Properties predicted by machine learning for materials that may not exist (not calculations):

crystal  symmetry  functional  predicted bandgap energy [eV]
In7TlN8  #5  ML-r2SCAN+rVV10  0.00